# Learned estimates of DFT results for known or invented materials

- amorphous Ti0.7Ta0.3O2.15 on InP: ML-r²SCAN with hybrid band edges (remark: a learned potential made the glass; this method failed a lab check) conduction-band offset ΔEc (Ti0.7Ta0.3O2.15 relative to InP) 1.41 eV
- a-B0.9Y0.1O0.91N0.39 gate dielectric on Si: ML-r²SCAN with hybrid band edges (remark: a learned potential made the glass; this method failed a lab check) conduction-band offset ΔEc (B0.9Y0.1O0.91N0.39 relative to Si) 3.02 eV
- a-Ta0.8Mg0.2O2.2 gate dielectric on Si: ML-r²SCAN with hybrid band edges (remark: a learned potential made the glass; this method failed a lab check) conduction-band offset ΔEc (Ta0.8Mg0.2O2.2 relative to Si) 0.79 eV
- a-La0.7Sc0.3O1.5 gate dielectric on monolayer WS2: ML-r²SCAN with hybrid band edges (remark: a learned potential made the glass; this method failed a lab check) conduction-band offset ΔEc (La0.7Sc0.3O1.5 relative to WS2) 3.39 eV
- a-Sc0.7Ti0.3O1.65 gate dielectric on GaN: ML-r²SCAN with hybrid band edges (remark: a learned potential made the glass; this method failed a lab check) conduction-band offset ΔEc (Sc0.7Ti0.3O1.65 relative to GaN) 1.26 eV
- a-Zn0.9Ga0.1O1.05 gate dielectric on InSb: ML-r²SCAN with hybrid band edges (remark: a learned potential made the glass; this method failed a lab check) conduction-band offset ΔEc (Zn0.9Ga0.1O1.05 relative to InSb) 0.81 eV
- a-Ga2Sn2O7 gate dielectric on Si: ML-r²SCAN with hybrid band edges (remark: a learned potential made the glass; this method failed a lab check) conduction-band offset ΔEc (Ga2Sn2O7 relative to Si) -1.18 eV
- a-Lu0.9Sn0.1O1.55 gate dielectric on monolayer MoS2: ML-r²SCAN with hybrid band edges (remark: a learned potential made the glass; this method failed a lab check) conduction-band offset ΔEc (Lu0.9Sn0.1O1.55 relative to MoS2) 2.66 eV
- a-Si0.6Ti0.4O1.45N0.36 gate dielectric on GaN: ML-r²SCAN with hybrid band edges (remark: a learned potential made the glass; this method failed a lab check) conduction-band offset ΔEc (Si0.6Ti0.4O1.45N0.36 relative to GaN) 1.57 eV
- amorphous TiMgO3 on InGaAs2: ML-r²SCAN with hybrid band edges (remark: a learned potential made the glass; this method failed a lab check) conduction-band offset ΔEc (TiMgO3 relative to InGaAs2) 2.05 eV
- a-Nd0.8Si0.2O1.16N0.29 gate dielectric on InP: ML-r²SCAN with hybrid band edges (remark: a learned potential made the glass; this method failed a lab check; 4f levels left out) conduction-band offset ΔEc (Nd0.8Si0.2O1.16N0.29 relative to InP) 2.22 eV
- a-Zr0.9Sb0.1O2.05 gate dielectric on 4H-SiC: ML-r²SCAN with hybrid band edges (remark: a learned potential made the glass; this method failed a lab check) conduction-band offset ΔEc (Zr0.9Sb0.1O2.05 relative to 4H-SiC) 0.27 eV
- amorphous Zr0.5Si0.5O1.45N0.36 on Si: ML-r²SCAN with hybrid band edges (remark: a learned potential made the glass; this method failed a lab check) conduction-band offset ΔEc (Zr0.5Si0.5O1.45N0.36 relative to Si) 1.32 eV
- a-Lu0.6Si0.4O1.7 gate dielectric on Si: ML-r²SCAN with hybrid band edges, after melting in r²SCAN (remark: this method failed a lab check) conduction-band offset ΔEc (Lu0.6Si0.4O1.7 relative to Si) 2.05 eV
- a-Si0.8Y0.2O1.5 gate dielectric on GaAs: ML-r²SCAN with hybrid band edges (remark: a learned potential made the glass; this method failed a lab check) conduction-band offset ΔEc (Si0.8Y0.2O1.5 relative to GaAs) 3.29 eV
- a-La0.9Hf0.1O0.94N0.4 gate dielectric on GaN: ML-r²SCAN with hybrid band edges (remark: a learned potential made the glass; this method failed a lab check) conduction-band offset ΔEc (La0.9Hf0.1O0.94N0.4 relative to GaN) 0.73 eV
- a-Zr0.9Sc0.1O1.95 gate dielectric on Ge: ML-r²SCAN with hybrid band edges (remark: a learned potential made the glass; this method failed a lab check) conduction-band offset ΔEc (Zr0.9Sc0.1O1.95 relative to Ge) 2.15 eV
- a-Sc0.6Mg0.4O1.3 gate dielectric on GaN: ML-r²SCAN with hybrid band edges (remark: a learned potential made the glass; this method failed a lab check) conduction-band offset ΔEc (Sc0.6Mg0.4O1.3 relative to GaN) 1.60 eV
- a-Nb0.6Ge0.4O1.67N0.42 gate dielectric on 4H-SiC: ML-r²SCAN with hybrid band edges (remark: a learned potential made the glass; this method failed a lab check) conduction-band offset ΔEc (Nb0.6Ge0.4O1.67N0.42 relative to 4H-SiC) -0.18 eV
- amorphous N0.9Al0.1O2.4 on GaN: ML-r²SCAN with hybrid band edges (remark: a learned potential made the glass; this method failed a lab check) conduction-band offset ΔEc (N0.9Al0.1O2.4 relative to GaN) 2.77 eV
- amorphous Sc0.6Al0.4O1.5 on 4H-SiC: ML-r²SCAN with hybrid band edges (remark: a learned potential made the glass; this method failed a lab check) conduction-band offset ΔEc (Sc0.6Al0.4O1.5 relative to 4H-SiC) 0.96 eV
- a-Hf0.6Tb0.4O1.8 gate dielectric on monolayer WS2: ML-r²SCAN with hybrid band edges (remark: a learned potential made the glass; this method failed a lab check; 4f levels left out) conduction-band offset ΔEc (Hf0.6Tb0.4O1.8 relative to WS2) 2.61 eV
- a-Hf0.7Ti0.3O2 gate dielectric on Si: ML-r²SCAN with hybrid band edges (remark: a learned potential made the glass; this method failed a lab check) conduction-band offset ΔEc (Hf0.7Ti0.3O2 relative to Si) 0.80 eV
- amorphous Ti0.7Si0.3O2 on InGaP2: ML-r²SCAN with hybrid band edges (remark: a learned potential made the glass; this method failed a lab check) conduction-band offset ΔEc (Ti0.7Si0.3O2 relative to InGaP2) 1.13 eV